Surrogate-model predictions

Within ML-predicted HSE06, a complex of In substituting for Ge and Cu in an interstitial position in zinc-blende Si0.5Ge0.5 (ordered alloy structure) is found to have an E_bind ((In_Ge-Cu_i)⁰ from In_Ge⁻¹ + Cu_i⁺¹, > 0 is attractive) of 0.51 eV.
A complex of Y substituting for Mg and K in an interstitial position in MgO (space group Fm-3m, No. 225) was studied in ML-predicted HSE06, where its E_bind (n-type limit, EF = Ec, > 0 is attractive) equals 0.44 eV.
Within ML-r²SCAN, N-vacancy-assisted migration of N-site Nb in TiN (space group Fm-3m, No. 225) (rock-salt) is found to have a migration barrier of 3.75 eV.
A complex of C substituting for Hf and H in an interstitial position in monoclinic HfO2 (space group P21/c, No. 14) was studied in ML-HSE06, where its E_bind (n-type limit, EF = Ec, > 0 is attractive) equals 1.12 eV.